Surrogate-model predictions for possibly hypothetical materials (not first-principles results)

monoclinic Er4Na3Cs8I5Br18 in C2/m, no. 12 | ML-r2SCAN + SOC | conduction-band spin splitting: 0.0 meV
monoclinic Pt2Au2Ca in C2/m, no. 12 | ML-DFT-r2SCAN | lowest bare plasma energy over all polarisations: 3.94 eV
Y18FeMo5O36 in P-3 | ML-r2SCAN+U | vibrational Helmholtz free energy at 1000 K: -229 meV/atom
tetragonal Bi2Ti2CaO in P4/mmm, no. 123 | ML-DFT-r2SCAN | universal anisotropy index A^U: 2.09
AlSb(110)/Ga2Te5(100) interface | ML-r2SCAN+rVV10 | shortest interfacial contact distance: 2.64 Å
tetragonal Ag4Ga4Mn4Sc in I4/mmm, no. 139 | ML-DFT-r2SCAN | largest atom-resolved magnetic moment: 3.87 Bohr magnetons
NbMnTa3 in Cmcm | ML-DFT-r2SCAN | average sound speed v_avg: 2.62 km/s
monoclinic Pt2Gd5 in C2/c, no. 15 | ML-DFT-r2SCAN | θ_Debye: 155 K
tetragonal AlGaBaO4 in P4/nbm, no. 125, absolute temperature 300 K | ML-r2SCAN+rVV10 | frequency below which phonons contribute 90% of κL: 341 cm⁻¹
MgZnSi2As4 in P-421m, Zn vacancy | ML-DD-RSH-CAM (remark: further charges may be stable) | (-1/0) charge transition level below the CBM: 1.24 eV
hexagonal Rb6NP in P-6m2, no. 187 | ML-r2SCAN+rVV10 shifted to the HSE06 gap | direct absorption onset at α = 1 μm⁻¹: 0.75 eV
hexagonal Ra4Te3Al in P6_3mc, no. 186, absolute temperature 300 K | ML-r2SCAN+rVV10 | lattice thermal conductivity along the c axis: 1.17 W/(m·K)
tetragonal CdBeGe2P4 in I-4, no. 82, absolute temperature 300 K | ML-DFT-r2SCAN | frequency below which phonons contribute 90% of κL: 114 cm⁻¹
trigonal Ni3HoP6N9O10 in P-3, no. 147 | ML-DFT-r2SCAN | average sound speed v_avg: 4.16 km/s
La2Cu5Al12 in R-3m | ML-DFT-r2SCAN | atomization energy per atom: 4.01 eV per atom
Gd2Ho3Al8Sb4Pt in R-3m | ML-DFT-r2SCAN | K: 78 GPa
tetragonal Ir2MgSi in P4/mmm, no. 123 | ML-DFT-r2SCAN | atomization energy per atom: 5.83 eV per atom
trigonal Cd4BH4Br7 in P3m1, no. 156 | ML-r2SCAN + SOC | VB spin-splitting coefficient α: 0.1316 eV Å
orthorhombic MgCa3O4 in Pca2_1, no. 29 | ML-DFT-HSE06 | estimated Eg (direct): 4.94 eV
monoclinic PdFe2S4 in P2/c, no. 13 | ML-r2SCAN+rVV10 | shear sound velocity: 1.89 km/s
V(110)/Ca2SiO4(100) interface | ML-r2SCAN+rVV10 | dipole-induced potential shift at the interface: 4.03 eV
orthorhombic Au2Rh7Ga11Sc in Pmm2, no. 25 | ML-DFT-r2SCAN | second-order elastic constant C13: 118 GPa
tetragonal SrFr2P4O12 in I-4, no. 82, absolute temperature 300 K | ML-DFT-r2SCAN | median vg (heat carriers): 1.64 km/s
tetragonal EuTeGe3 in I4mm, no. 107 | ML-DFT-r2SCAN | second-order elastic constant C66: 24.0 GPa